Neural-network predictions

Task: estimate the ML-r2SCAN result for amorphous Ta0.66Si0.22Al0.12O2.27 (remark: a learned potential made the glass).
Answer: formation energy per atom -2.94 eV per atom

Task: estimate the ML-HSE06 result for a (10-17)-oriented Cd2SeS surface (space group R-3m, rhombohedral) (from the bulk band edges).
Answer: VBM depth below vacuum 5.98 eV

Task: estimate the ML-HSE06+SOC result for the In0.25Ga0.75P/Al0.375Ga0.625P heterojunction on a (001) GaP substrate (remark: this method failed a lab check).
Answer: valence band step from Al0.375Ga0.625P to In0.25Ga0.75P 0.34 eV

Q: What does ML-HSE06+SOC give for the In0.9375Ga0.0625As0.9375Sb0.0625/Al0.25Ga0.75As0.375Sb0.625 heterojunction on a (001) InP substrate (remark: this method failed a lab check)?
A: The conduction band step from In0.9375Ga0.0625As0.9375Sb0.0625 to Al0.25Ga0.75As0.375Sb0.625 is 0.94 eV.